Estimates, from a fitted model

# ML-estimated thermal conductivity [W m⁻¹ K⁻¹]; ML-estimated formation enthalpy [eV/atom]
Hf6As2Ru: 10.9 -0.79
NaRh2 [I4/mmm, no. 139]: 28.8 0.03
Co2H6S5O20: 2.42 -1.40
TmAsPt: 5.8 -1.26
SnTe3 [P21/m, no. 11]: 4.28 -0.17
Al2Zn3Ge3S12: 1.87 -0.90
LiAs2: 2.26 -0.37
ZrMnO3: 3.90 -3.08
Mo3NaO8Y: 4.20 -2.46
KSbTe2: 0.80 -0.56
Ce0.6Gd0.4: 6.2 -0.08
Li2Y2CdS5: 2.09 -1.83
La3Gd5O12: 2.04 -3.77
Gd2.98Pb0.02Fe5O12: 4.49 -2.54
TmAgS2: 1.12 -1.52
Sn2Ge2PdS8: 1.50 -0.48
CaEr2Se4 [Pnma]: 1.74 -2.14
MnPTe3: 3.39 -0.26
CaGd3TiFe3O12: 2.46 -2.93
ZrCoAs: 7.8 -0.93
Co8.32Hf0.68S8: 3.14 -0.60
Si0.9Sn0.1: 21.8 -0.01
Ca3MgIrO6: 2.76 -2.62
Ba2Al2SiAg2S8: 0.63 -1.40